Surrogate-model predictions for real and hypothetical materials:

[ML-r2SCAN] V3Si contact on GaSb (110): interface energy E_int = 1.2 J/m²
[ML-HSE06] Cs4O12Cl in No. 204: high-frequency relative permittivity = 2.8
[ML-r2SCAN+rVV10] Ni4Sn3PPdAu in No. 166: estimated energy gap = 0.0 eV
[ML-r2SCAN] PbCuAlSc3 in No. 123: Drude plasma frequency = 3.4 eV
[ML-r2SCAN with HSE06 band edges] ReO3 contact on GaN (0001) (remark: this method failed a lab check): electron injection barrier = 0.3 eV
[ML-r2SCAN] Pd2RhGa in P63/mmc, (10-10) surface: work function Φ = 4.8 eV
[ML-HSE06] barium digermanate in No. 2, (021) face, from the bulk band edges: ionization energy = 7.4 eV
[an ML model of a dielectric-dependent hybrid + spin-orbit coupling] Sr0.5Pb0.5HfO3/LaSc0.75In0.25O3 on PbSnO3(001) (remark: this method failed a lab check): barrier height for electrons going from Sr0.5Pb0.5HfO3 to LaSc0.75In0.25O3 = 1.4 eV
[ML-r2SCAN] Ca3Nd3AgSe8 in R-3m: E_form = -2.0 eV/atom
[an ML model of a dielectric-dependent hybrid + spin-orbit coupling] interface of β-Al1.25In0.25Ga0.5O3 with β-Al1.5Ga0.5O3 on a (001) β-Ga2O3 substrate (remark: this method failed a lab check): barrier height for electrons going from β-Al1.25In0.25Ga0.5O3 to β-Al1.5Ga0.5O3 = 0.6 eV
[ML-r2SCAN+rVV10] SnIrO2 in No. 14: E_form = -1.1 eV/atom
[ML-r2SCAN+rVV10] Ta19.2Sr9.4W6.3O43N22.1 glass (remark: a learned potential made the glass): formation energy per atom (E_form) = -2.4 eV/atom